Machine-learning estimates, not calculations

- 4H-carborundum, Ga_C-P_Si pair: estimated HSE06 (remark: shallow levels aren't counted) ε(+2/+1) − Ev 0.09 eV
- hafnium(IV) oxide (No. 29), Lu_Hf-Ta_Hf pair: estimated HSE06 (remark: shallow levels aren't counted) Ec − ε(0/-1) 1.26 eV
- alpha-aluminum(III) oxide, K_Al-Y_Al pair: surrogate HSE06 pairing energy for neutral pair from neutral constituents (energy cost of separating the pair) 0.58 eV
- boron nitride (No. 216), Ga_B-Mg_B pair: surrogate HSE06 pairing energy for (Ga_B-Mg_B)′ from Ga_B^× + Mg_B′ (energy cost of separating the pair) -0.28 eV
- β-Ga2O3 (C2/m), Ge on Ga's site next to Ta on Ga's site: ML-HSE06 pairing energy for neutral pair from neutral constituents (energy cost of separating the pair) 0.04 eV
- monoclinic zirconium(IV) oxide, Li_Zr-Sc_Zr pair: ML-estimated HSE06 (remark: shallow levels aren't counted) ε(-2/-4) − Ev 2.02 eV
- diamond cubic Si (Fd-3m), interstitial F next to interstitial Mn: ML-HSE06 pairing energy for neutral pair from neutral constituents (energy cost of separating the pair) 1.8 eV